Estimated by a model fitted to DFT

The Zr–Li complex (Zr_Hf–Li_i) in polar orthorhombic HfO2 (Pca2_1) was studied in ML-HSE06 (remark: shallow levels aren't counted), where its transition level above valence band (-1/-2) equals 5.67 eV.